Estimates for ideal, clean interfaces

1. cubic ScPt3(111)/hexagonal Ta2AlC(0001): ML-r2SCAN+rVV10 work of separation per unit area 5.2 J/m^2
2. tetragonal Ta2Si(101)/monoclinic Ni3Sn4(001): ML-r2SCAN+rVV10 work of separation per unit area 2.9 J/m^2
3. orthorhombic OsSb2(010)/hexagonal MgMoN2(0001): ML-r2SCAN+rVV10 work of separation per unit area 1.6 J/m^2
4. orthorhombic CuSbS2(001)/monoclinic Ba2TiO4(001): ML-r2SCAN+rVV10 work of separation per unit area 0.7 J/m^2
5. tetragonal Fe2B(101)/cubic Ta(100): ML-r2SCAN+rVV10 work of separation per unit area 4.9 J/m^2
6. rhombohedral Zr3O(10-11)/orthorhombic Sr3P4(110): ML-r2SCAN+rVV10 (remark: this method failed a lab check: work of separation) work of separation per unit area 2.8 J/m^2
7. tetragonal In(001)/cubic ZnGa2O4(110): ML-r2SCAN+rVV10 (remark: this method failed a lab check: work of separation) work of separation per unit area 1.1 J/m^2
8. cubic Na2Se(111)/tetragonal TlInSe2(100): ML-r2SCAN+rVV10 work of separation per unit area 0.2 J/m^2
9. tetragonal V8N(100)/cubic GaSb(100): ML-r2SCAN+rVV10 (remark: this method failed a lab check: work of separation) work of separation per unit area 3.1 J/m^2
10. cubic Pt(111)/cubic YH2(110): ML-r2SCAN+rVV10 work of separation per unit area 3.1 J/m^2
11. hexagonal Ti3SiC2(0001)/cubic YbPd(111): ML-r2SCAN+rVV10 work of separation per unit area 4 J/m^2
12. tetragonal IrO2(100)/orthorhombic Sr2GeSe4(100): ML-r2SCAN+rVV10 (remark: this method failed a lab check: work of separation) work of separation per unit area 0.8 J/m^2